Estimates, from a fitted model

For each compound: ML-estimated bulk modulus [GPa]; ML-estimated energy of formation [eV per atom]; ML-estimated thermal conductivity [W/(m K)]; ML-estimated Debye temperature [K]; ML-estimated volume per atom [Å³ per atom]
GaC$_6$ | 133 0.19 72 598 9.8
TaCu2PSeO9 | 59 -1.82 2.1 363 12.8
TlBiO$_2$ | 27.7 -1.04 1.9 157 19.7
Os$_{0.77}$F$_{0.23}$ | 302 -0.27 43 368 13.5
Mo3Sb3.55Te3.45 | 92 -0.23 3.7 273 23
Sr2BaCu2(BiO4)2 | 74 -1.94 1.9 316 15.1
FeH$_2$ | 117 0.00 21 640 6.2
Cr$_2$RuC$_2$ | 275 -0.06 15 584 9.6
Rh2Au3O13 | 32.1 -0.17 5.7 220 14.2
NiH$_2$ | 144 0.01 40 589 5.8
PbAl$_2$Ge$_2$O$_8$ | 73 -2.42 2.2 366 14.2
SnGe$_3$Se$_{0.4}$Te$_{3.6}$ | 33.9 -0.24 0.9 194 28
BH$_{12}$Si$_3$N | 9.9 -0.10 2.2 299 11.3
La$_4$N$_2$O$_{0.1}$S$_{2.9}$ | 65 -2.23 2.0 266 23
Mn$_6$Sn$_6$S [No. 191] | 76 -0.18 6.0 292 17.9
Rb$_2$Co$_3$O$_4$ [No. 72] | 53 -1.41 2.7 263 16.2
Na$_3$MgC$_2$FO$_6$ | 59 -2.25 1.7 484 11.4
V4Fe4As6O31 | 65 -1.77 3.3 414 12.8
Ta4O5 | 254 -2.33 5.7 422 11.7
Ti$_{0.96}$Zr$_{0.04}$ | 104 -0.03 18 389 17.8
SeNa8O8 | 47.9 -1.62 2.3 414 13.5
Cu$_2$TiO$_4$ [No. 148] | 121 -1.88 3.3 462 10.8
Mo$_3$Sb$_{3.9}$Te$_{3.1}$ | 95 -0.21 3.4 277 23
HfIn$_2$Te$_2$O$_{11}$ | 172 -1.94 6.6 449 12.0